Rough figures, taken from calculations and perturbed at random.

System: a pair made of interstitial fluorine and nitrogen incorporated on the oxygen sublattice in monoclinic hafnia (remark: N_O–F_i(0) can rearrange into a lower defect; N_O–F_i can rearrange into a lower defect); functional: approximate PBE0; E(0/2−) - E$_{VBM}$: 2.5 eV.
Entry for a pair made of zirconium incorporated on the aluminum sublattice and lanthanum incorporated on the aluminum sublattice in α-aluminum oxide (R-3c): approximate DFT-r2SCAN E(3+/2+) - E$_{VBM}$ = -0.8 eV.
The E(2+/0) - E$_{VBM}$ that approximate DFT-r2SCAN assigns to a pair made of interstitial hydrogen and nitrogen incorporated on the oxygen sublattice in hafnon (hafnium orthosilicate) is 0.6 eV.
In the case of a pair made of titanium incorporated on the hafnium sublattice and lutetium incorporated on the hafnium sublattice in m-hafnia, the E(2+/1+) - E$_{VBM}$ from approximate DFT-HSE06 is 0.3 eV.
